Properties predicted by machine learning for materials that may not exist.

| crystal | space group | case | functional | remark | result |
|---|---|---|---|---|---|
| glassy Si₁₈As₁₉Se₆₃ | - | - | an ML model of a learned potential | - | mass per unit volume 3.54 g/cc |
| Gd₃InO | Pm3̄m, cubic | - | ML-r2SCAN+rVV10 | - | compression modulus 84 GPa |
| Fe₁₂S₂O₂₅ | C2/m, monoclinic | - | ML-r2SCAN+U | - | CBM effective mass 2.70 m₀ |
| Li₅ScO₄ | P2/m, monoclinic | - | ML-r²SCAN | - | compression modulus 106 GPa |
| MnAl₂Se₂S₂ | P1̄, triclinic | - | ML-r²SCAN | - | high-frequency dielectric constant ε_∞ 4.99 |
| amorphous As68Te32 | - | - | ML-r2SCAN+D3 | a learned potential made the glass | formation energy 0.12 eV/atom |
| junction between InAs and InGaP (In fraction 0.25), strained to In₀.₉₃₇₅Ga₀.₀₆₂₅P (110) | - | - | ML-HSE06 + spin-orbit coupling | this method failed a lab check | conduction band offset of In₀.₂₅Ga₀.₇₅P with respect to InAs 0.43 eV |
| Cu₂ZnSnTe₃Se | Cm, monoclinic | Al_Zn | ML-r2SCAN+rVV10 with HSE06 band edges | further charges may be stable | (+/0) thermodynamic transition level above the valence band edge 0.46 eV |